ML-r2SCAN+rVV10 gives Mg(0001) on TiO2(001) (brookite structure) (remark: this method failed a lab check) a work of separation of 1.4 J/m². ML-r2SCAN+rVV10 predicts that Al0.58Y0.42O0.629N0.581 glass (remark: a learned potential made the glass) has a modulus of elasticity in tension of 139 GPa. ML-r2SCAN+rVV10 predicts that orthorhombic BeKTe3Y (Cmcm, no. 63) has an electron band mass of 0.5 m_0. ML-r2SCAN gives monoclinic Ba2CuGa2 (C2/m, no. 12) a ΔHf of -0.3 eV per atom. ML-r2SCAN+rVV10 gives Ta2S3 (2L) (remark: this method failed a lab check) a work of separation of 0.37 J/m². ML-r2SCAN+rVV10 with HSE06 band edges predicts that Zn on Ga's site in Ga2Te3 (Cc) (in the growth that favours it most) (remark: further charges may be stable) has a defect formation energy with EF halfway between the VBM and CBM of 0.1 eV. ML-r2SCAN predicts that orthorhombic K2PbZn (Cmcm, no. 63) has an effective mass (holes) of 0.8 m_0. ML-HSE06 gives trigonal Al2Cs2MoO16W3 (P3m1, no. 156) a predicted electronic band gap of 5.2 eV. an ML model of a dielectric-dependent hybrid + SOC predicts that CaSnO3/SrZr0.5Sn0.5O3 on SrTiO3(001) (remark: this method failed a lab check) has a band offset CBM(SrZr0.5Sn0.5O3) − CBM(CaSnO3) of 1.9 eV. ML-r2SCAN predicts that the orthorhombic CaGeN2 (0 1 0) surface (Pca21, no. 29) has a VBM depth below vacuum of 3.7 eV. ML-r2SCAN gives Ba3Rh/SiO2 (remark: a learned potential made the glass) an unrelaxed work of separation of 2.4 J/m². ML-r2SCAN predicts that TcSi3/ZrO2 (remark: a learned potential made the glass; this method failed a lab check) has a WF_eff of 3.9 eV. ML-RPBE predicts that the orthorhombic AlNi2Ru2Si6 (2 0 1) surface (Cmm2, no. 35) has an OH adsorption energy (RPBE) of -1.0 eV. ML-r2SCAN gives orthorhombic MoSiTi (Cmcm, no. 63) a ΔHf of -0.6 eV per atom. ML-r2SCAN+rVV10 predicts that rhombohedral AsBiGa2 (R3m, no. 160) has a plasma frequency of 1.2 eV. ML-r2SCAN gives 6H hexagonal perovskite Ba3O9SrTa2 an effective mass (holes) of 7 m_0. ML-r2SCAN predicts that the barium–tin anti-site defect pair in triclinic BaP2Se8Sn (P-1, no. 2) (charge: 0) has a formation energy of a pair of neighbouring anti-site defects of 2.3 eV. ML-r2SCAN predicts that the orthorhombic N2Sc4Zr (1 1 4) surface (Immm, no. 71) has a vacuum work function of 3.2 eV. ML-r2SCAN gives tetragonal BaCaO6Zr2 (I4mm, no. 107) an effective mass (holes) of 2.1 m_0. ML-r2SCAN on a learned potential's paths gives Ba(i) migration in hexagonal Ba3CoN3Th3 (P63/m, no. 176) (ion charge: 2, path: the easiest) an activation barrier for hopping of 0.5 eV. ML-r2SCAN gives Na2Np2VRh2O11 (P21/c) a ΔHf of -2.4 eV per atom. ML-r2SCAN+rVV10 with HSE06 band edges gives P63/mmc Pt2B(0001) on I-42d MgGeP2(101) (remark: this method failed a lab check) a ΦBn of 1.1 eV. ML-r2SCAN+rVV10 predicts that a film of Al(001) on Zr-ended SrZrO3(101) (orthorhombic perovskite type) (remark: this method failed a lab check) has a work of separation of 1.3 J/m². ML-r2SCAN gives trigonal BeCGaPPd3 (P-3m1, no. 164) a shear elastic modulus of 44 GPa.